# Machine-learning estimates for real and hypothetical materials (not first-principles results)

When amorphous boron-carbon-nitrogen (36 at.% B, 57 at.% C and 7 at.% N, density 1.827 g/cm³) is calculated with ML-r²SCAN+rVV10 (remark: a learned potential made the glass; the potential biases the coordination), the mean coordination number ⟨r⟩ is 3. When ScIrPtAl (I-4m2) is calculated with ML-r2SCAN, the lowest bulk plasmon energy is 17 eV. When Cu3 O19 Ta7 (P63/mcm) is calculated with ML-r²SCAN+U, the band gap pressure coefficient is 4 meV/GPa. When Ag1 Ge2 Sr2 (C2/m) is calculated with ML-r2SCAN, the Young's modulus E is 71 GPa. When Cu2 Sn1 Te3 (Imm2) is calculated with ML-r2SCAN, the Fermi-level density of states is 0.09 per eV per atom. We ran ML-r2SCAN on Al1 Mg2 Ni3 (Cmmm) and found that its R at λ = 450 nm is 43 %. When Be1 Ta1 W1 (I4mm) is calculated with ML-r2SCAN, the mass per unit volume is 15 g/cm^3. We ran ML-r²SCAN+rVV10 shifted to the HSE06 gap on Li3 O4 P1 (Pmn21) and found that its optical anisotropy Δn (589 nm) is 0.006.